A fitted model's guesses for possibly hypothetical materials (not first-principles results)

According to ML-r2SCAN+rVV10, the Bi (01-12)–1L ZrSe3 interface has an unrelaxed work of separation W_sep of 0.52 J m-2.
At the ML-r2SCAN with HSE06 band edges level, Ag incorporated on the Ga sublattice in SnGa4Sb2Se [#64] (in the growth that favours it most) (remark: further charges may be stable) shows a defect formation enthalpy with the Fermi energy at midgap of 1.30 eV.
According to ML-r2SCAN, a (31-1)-oriented surface of MnMgP4O12 [#15] has a VBM depth below vacuum of 6.35 eV.
According to ML-r2SCAN, Ba and Pt on each other's sites in BaPtPuS3 [Cmcm] (charge: 0) has a formation energy of a pair of neighbouring anti-site defects of 4.49 eV.